| Compound | Space group | Case | Functional | Result |
|---|---|---|---|---|
| Ta3BC(1 3 0) surface | Cmcm | - | ML-r²SCAN | adsorption energy of NH2 by r2SCAN -1.63 eV |
| Ba5Ga2As | I4/mcm | (211) surface | ML-RPBE | adsorption energy of N by RPBE -0.74 eV |
| Sr4Ge2PdPt(11-20) surface | R3m | - | ML-RPBE | adsorption energy of H by RPBE -0.42 eV |
| Ba2PrGaSe5(0 1 0) surface | Cmc2_1 | - | ML-RPBE | adsorption energy of O by RPBE 1.04 eV |
| CsMnTe2(1 1 8) surface | I-4m2 | - | ML-RPBE | adsorption energy of H by RPBE 0.28 eV |
| Dy2ThIn4(0 0 1) surface | Immm | - | an ML model of the study of adsorption in HSE06 (starting from r2SCAN's structures) | adsorption energy of H by HSE06 -0.26 eV |
| LaIr2B2(1 1 1) surface | Fddd | - | ML-RPBE | adsorption energy of C by RPBE 2.19 eV |
| Zr3GeC2N2(0001) surface | R-3m | - | ML-RPBE | adsorption energy of H by RPBE -0.10 eV |
| Pt2ZrGa | I4/mmm | (100) surface | ML-RPBE | adsorption energy of C by RPBE 2.71 eV |
| NaZr2MoC2S2 | R-3m | (10-14) surface | an ML model of the study of adsorption in HSE06+D4 (starting from r2SCAN's structures) | adsorption energy of CO by HSE06+D4 -1.46 eV |
| NdCr(BO3)2(10-14) surface | R-3 | - | ML-r²SCAN | adsorption energy of F by r2SCAN -0.02 eV |
| BaHgIn | Imm2 | (100) surface | ML-RPBE | adsorption energy of N by RPBE 0.53 eV |
| SrNi2Sb2(1 1 2) surface | P4/nmm | - | ML-RPBE | adsorption energy of N by RPBE 0.74 eV |
| MnNiN2(0 1 0) surface | Amm2 | - | ML-RPBE | adsorption energy of N by RPBE 1.25 eV |
| ScZrTi2N4 | P2/m | (001) surface | an ML model of the study of adsorption in HSE06+D4 (starting from r2SCAN's structures) | adsorption energy of O by HSE06+D4 -0.73 eV |
| YLu3Ga18Se9(1 0 -2) surface | P2_1/m | - | an ML model of the study of adsorption in HSE06+D4 (starting from r2SCAN+rVV10's structures) | adsorption energy of CO by HSE06+D4 -0.68 eV |
| MgPt7(1 1 1) surface | Fm-3m | - | an ML model of the study of adsorption in HSE06+D4 (starting from r2SCAN+rVV10's structures) | adsorption energy of S by HSE06+D4 -1.97 eV |
| Ag2CdSnO2S2 | C2 | (001) surface | an ML model of the study of adsorption in HSE06+D4 (starting from r2SCAN+rVV10's structures) | adsorption energy of S by HSE06+D4 0.67 eV |
| ordered Si0.125Ge0.875C(2 1 1) surface | I4/mcm | - | ML-r²SCAN | adsorption energy of N by r2SCAN -0.13 eV |
| Ba3ZnO4(0 1 0) surface | Pmn2_1 | - | ML-RPBE | adsorption energy of N by RPBE 2.12 eV |
| KTa2Mn2Si8N16 | Amm2 | (100) surface | ML-RPBE | adsorption energy of H2O by RPBE -0.57 eV |
| Y2TiIn3Ga3W3 | Pmmm | (101) surface | ML-RPBE | adsorption energy of C by RPBE 1.62 eV |
| SmLuHfZn12Ni6(1 0 2) surface | P4/nmm | - | ML-r²SCAN | adsorption energy of H by r2SCAN -0.75 eV |
| NaSc3N4(0001) surface | P6_3/mmc | - | ML-r²SCAN | adsorption energy of F by r2SCAN -1.82 eV |
| W3Ir5 | Amm2 | (100) surface | ML-RPBE | adsorption energy of N by RPBE -0.98 eV |
| Na2ZrSe3(0 0 1) surface | C2/m | - | an ML model of the study of adsorption in HSE06 (starting from r2SCAN+rVV10's structures) | adsorption energy of COOH by HSE06 0.33 eV |
| Pt3Te8(10-10) surface | R-3 | - | ML-RPBE | adsorption energy of O by RPBE 1.75 eV |
| Ga2InTe(10-14) surface | R3c | - | ML-BEEF-vdW, on RPBE's structures | adsorption energy of O by BEEF-vdW -0.06 eV |
| GaTa3O9 | P63/m | (10-12) surface | an ML model of the study of adsorption in HSE06 (starting from r2SCAN's structures) | adsorption energy of H2O by HSE06 -1.19 eV |
| CoNi2Se(1 1 1) surface | P4/nmm | - | ML-RPBE | adsorption energy of CO by RPBE -1.22 eV |
| Ti4BeC2(1 3 0) surface | Cmcm | - | an ML model of the study of adsorption in HSE06 (starting from r2SCAN's structures) | adsorption energy of H by HSE06 -1.41 eV |
| AuVTe | C2/m | (100) surface | an ML model of the study of adsorption in HSE06 (starting from r2SCAN+rVV10's structures) | adsorption energy of H by HSE06 0.34 eV |